Neural-network predictions for materials that may not exist (not first-principles results)

Formula	Space group	Theory	Absorption cross section per particle volume (C_abs/V) for a small sphere immersed in water, 400 to 700 nm [μm²/μm³]
MoCrNiGe	R-3m	ML-r²SCAN	8.95
BaY3Cu2	Pmc21	ML-r²SCAN	23.9